Estimates from a network trained on simulations for real and hypothetical materials

ML-r2SCAN with HSE06's shift predicts that glassy 70.8Nb2O5·17.9Bi2O3·11.3TiO2 (remark: a learned potential made the glass; this method failed a lab check) has a predicted Tauc-plot optical bandgap of 3.98 eV.
an ML model of the study of a defect (r2SCAN+rVV10, against HSE06's band edges) predicts that zirconium incorporated on the erbium sublattice (Zr_Er) in orthorhombic RbErZnSe3 in #63 (remark: further charges may be stable) has a defect formation energy for a midgap Fermi level, minimized over the allowed atomic chemical potentials of 0.09 eV.
ML-r2SCAN meta-GGA gives an ErH2/H-terminated diamond(110) Schottky junction an interface energy E_int of 0.34 J/m2.
an ML model of the study of adsorption in HSE06+D4 (starting from r2SCAN+rVV10's structures) gives the (101) facet of tetragonal V2Sb3 in #139 a ΔE_ads(CO) at the HSE06-D4 level of -1.43 eV.
ML-r2SCAN meta-GGA gives triclinic MnZr7O16 in #1 an effective mass (holes) of 5.6 mₑ.
ML-r2SCAN+rVV10 predicts that the (3-2-12) facet of rhombohedral LiBa4Sr3Bi3Te3 in #146 has an E_surf of 0.59 J/m2.
ML-r2SCAN meta-GGA gives the (010) facet of monoclinic LiErW2O8 in #13 an E_surf of 0.43 J/m2.
ML-r2SCAN+rVV10 gives the (101) surface of SnSe2 in Fdd2 (from the bulk band edges) an ionisation energy of 6.10 eV.
an ML model of the study of adsorption in HSE06+D4 (starting from r2SCAN's structures) gives the (001) facet of monoclinic BaAu4In in #12 a Cl adsorption energy (HSE06+D4) of -1.72 eV.
ML-r2SCAN+rVV10 with HSE06 band edges gives C2/c Nb2O5(001) on top of R-3m NaErS2(10-14) (remark: 4f levels left out) a valence band offset Ev(film) − Ev(substrate) of -2.77 eV.
ML-RPBE predicts that the (110) facet of tetragonal HfTcB in #107 has an energy of nitrogen adsorption with the revised Perdew–Burke–Ernzerhof (RPBE) functional of -1.81 eV.
ML-r2SCAN meta-GGA gives a-SiO2/(Dy,Mo)Ox/a-HfO2 (Dy:Mo = 75:25 in the interlayer) (remark: a learned potential made the glass; this method failed a lab check; the HfO2 is largely crystalline) a shift in threshold voltage of -0.290 V.
ML-r2SCAN meta-GGA gives a neutral V vacancy in V4ZnBi2 in I4/mcm (V-rich) an E_f of 1.41 eV.
ML-r2SCAN+rVV10 predicts that amorphous Ni93Zn7 oxynitride with 16% N (remark: a learned potential made the glass) has a Young's modulus (Y) of 103 GPa.
ML-r2SCAN meta-GGA gives NiSb2 on SiGe(001) an interface energy E_int of 0.74 J/m2.
ML-r2SCAN meta-GGA predicts that tetragonal VCoBi2 in #99 has a predicted band gap Eg of 0.00 eV.
ML-r2SCAN on a learned potential's paths predicts that magnesium vacancy diffusion in cubic magnesium gallate (MgGa2O4) in #227 (ion charge: 2, path: the easiest) has a migration barrier of 0.77 eV.
ML-r2SCAN meta-GGA gives a neutral missing nitrogen atom (v_N) in hexagonal MgGa2N2 in #194 (in the nitrogen-rich limit) an E_f of 3.24 eV.
ML-r2SCAN meta-GGA predicts that the (010) facet of orthorhombic AcPt2As2 in #62 has an E_surf of 0.85 J/m2.
ML-r2SCAN meta-GGA predicts that the Ir_Al–Al_Ir double antisite in trigonal IrAl4 in #152 (charge: 0) has a defect formation energy E_form of a closely spaced antisite pair of 2.46 eV.
ML-HSE06 hybrid DFT predicts that monoclinic KFe(SeO3)2 in #8 has a predicted band gap Eg of 3.51 eV.
ML-r2SCAN+rVV10 predicts that a dilute Ta solute in Nb in R-3m has an enthalpy of solution from the pure element of 0.07 eV.
ML-HSE06+SOC predicts that the AlGaAs (Al content 6.25%)/AlAs heterojunction on InP(001) (remark: this method failed a lab check) has a conduction band offset Ec(second layer) − Ec(first layer) of 0.33 eV.
ML-r2SCAN meta-GGA gives Ba4Ga11Ru6Pt7 in P4/mmm a plasma frequency of 2.94 eV.
ML-r2SCAN+rVV10 predicts that amorphous As45Pb13Si42 (remark: a learned potential made the glass) has a Young's modulus (Y) of 50.0 GPa.
ML-r2SCAN+U predicts that rhombohedral FeSc(GaO3)2 in #148 (T = 300 K) has a lattice thermal conductivity κ_pure of isotopically pure material of 10.2 W/m·K.
an ML model of a dielectric-dependent hybrid+SOC gives LaAl0.75Sc0.25O3/Ba0.5Sr0.5Hf0.25Ti0.75O3 on AgTa0.25Sb0.75O3(001) (remark: this method failed a lab check) a conduction band offset Ec(second layer) − Ec(first layer) of -2.46 eV.
ML-r2SCAN with HSE06's shift predicts that glassy 67.4HfO2·12.4La2O3·11.2ZrO2·9SiO2 (remark: a learned potential made the glass; this method failed a lab check) has a predicted Tauc-plot optical bandgap of 5.49 eV.
ML-HSE06+SOC gives In0.0625Al0.9375N/In0.125Ga0.875N on AlN(0001) (remark: this method failed a lab check) a conduction band offset Ec(second layer) − Ec(first layer) of -1.36 eV.
ML-r2SCAN with HSE06 band edges gives a FeNi/4H-SiC(0001) Schottky junction (remark: this method failed a lab check) a barrier height ΦBn of 1.48 eV.
ML-r2SCAN+rVV10 gives Pb2InSbTe4 in Immm a predicted band gap Eg of 0.00 eV.
ML-r2SCAN meta-GGA predicts that hexagonal Mg4Fe2Sn9O24 in #186 (remark: without LO-TO splitting) has a highest optical phonon frequency at Γ of 701 1/cm.